A fitted model's guesses

compound	symmetry	case	functional	remark	result
Sc2Ge5 (scandium germanide)	R-3m	(10-14) surface	ML-DFT (r2SCAN)	-	work function 4.21 eV
MgZnC	F-43m	(110) surface	ML-DFT (r2SCAN)	-	ionization potential 3.67 eV
SrPt6B4 (strontium platinum boride)	P3m1	-	ML-DFT (r2SCAN)	-	shear modulus 45.1 GPa
Na2PdSe2 (sodium palladium selenide)	Cmc2_1	Na-on-Pd antisite defect (Na_Pd), under the most favorable growth conditions for the defect	ML-r2SCAN with HSE06 band edges	further charges may be stable	formation energy with Fermi level in mid gap 0.69 eV
Si(100) with a Hf5Si3 overlayer, with interfacial Zn	-	-	ML-DFT (r2SCAN)	-	interface energy 0.98 J/m²
Pd3AlGe	C2/m	-	ML-DFT (r2SCAN)	-	plasma frequency 4.98 eV
Cs2AcTe2Br	P-3m1	-	ML-hybrid DFT (HSE06)	-	predicted band gap 2.80 eV
LiRa2AlS4 (lithium radium aluminum sulfide)	P2_1/m	-	ML-hybrid DFT (HSE06)	-	predicted band gap 3.46 eV
Ti7TeO16	Cm	-	ML-hybrid DFT (HSE06)	without LO-TO splitting	top optical phonon 901 cm⁻¹
ordered Si0.25Ge1.75Te	P3m1	-	ML-r2SCAN+rVV10	-	bulk modulus 38.6 GPa
La2GdSbO7	Imma	(010) surface	ML-DFT (r2SCAN)	-	ionization potential 4.71 eV
AgAsO3	P-1	(001) surface	ML-r2SCAN+rVV10	-	ionization potential 6.52 eV